Predictions of a model fitted to DFT for possibly hypothetical materials (not simulated directly).

Task: estimate the ML-r²SCAN result for the (11-1) surface of Sr2Ca3Si2N6 in C2/c.
Answer: ionization energy 2.37 eV

Q: What does ML-r2SCAN+rVV10 give for a film of TiAl(101) on PbWO4(101) (remark: this method failed a lab check)?
A: The ideal work of separation (W_sep) is 1.14 J/m^2.

Task: estimate the ML-r2SCAN+rVV10 result for single-layer BiOBr/Au(100).
Answer: rigid work of separation 0.41 J/m^2

Task: estimate the ML-HSE06 + SOC result for an AlxGa1−xAs (x = 0.75)/In0.25Al0.75As0.75P0.25 heterostructure, pseudomorphic on Si0.75Ge0.25(001) (remark: this method failed a lab check).
Answer: valence band offset Ev(first layer) − Ev(second layer) 0.04 eV

Q: What does ML-r²SCAN give for amorphous Fe51P27Ga22 (remark: a learned potential made the glass)?
A: The density ρ is 6.73 g/cc.

Q: What does ML-r²SCAN give for monoclinic thallium calcium bromide (TlCaBr3) in No. 14?
A: The ε∞ (r2SCAN) is 3.61.

Task: estimate the ML-r2SCAN+rVV10 result for titanium-silicon-nitrogen-hydrogen glass (9 at.% Ti, 44 at.% Si, 25 at.% N and 22 at.% H, mass density 2.206 g cm⁻³) (remark: a learned potential made the glass).
Answer: Young's modulus 106 GPa

Task: estimate the ML-r²SCAN result for rhombohedral KGeB3 in No. 166.
Answer: ε∞ (r2SCAN) 6.86

Task: estimate the ML-HSE06 + SOC result for AlAs0.375Sb0.625/AlAs on InSb(001) (remark: this method failed a lab check).
Answer: valence band offset Ev(first layer) − Ev(second layer) 0.16 eV

Task: estimate the ML-HSE06 + SOC result for an InxGa1−xAs (x = 0.5625)/Al0.375Ga0.625As0.4375Sb0.5625 heterostructure, pseudomorphic on In0.375Al0.625As(001) (remark: this method failed a lab check).
Answer: conduction band offset Ec(second layer) − Ec(first layer) 0.92 eV

Task: estimate the ML-r²SCAN result for the (0001) hexagonal Zr6SbGa2 surface in No. 189.
Answer: γ_surf 1.78 J/m^2

Task: estimate the ML-r2SCAN+rVV10 result for triclinic Ti2ZrP2Br3N in No. 1.
Answer: electron effective mass m* 0.81 m_0